## Sc5Si3 on Si(001), with segregated S
ML-r²SCAN results
interface energy: 0.3 J/m²

## YGa₂/BAs (001)
ML-r²SCAN results
interface energy: 0.3 J/m²

## PtGe/CdSe (000-1)
ML-r²SCAN results
interface energy: 0.9 J/m²

## Sc3In on AlAs(001)
ML-r²SCAN results
interface energy: -0.8 J/m²

## TiAl₂/GaAs (001)
ML-r²SCAN results
interface energy: 0.9 J/m²

## Nb₆C₅/ZnTe (110)
ML-r²SCAN results
interface energy: 1.4 J/m²

## ScIr/Ga₂AsSb (001)
ML-r²SCAN results
interface energy: 0.5 J/m²

## Ir₂P/AlGaN₂ (0001)
ML-r²SCAN results
interface energy: 1.4 J/m²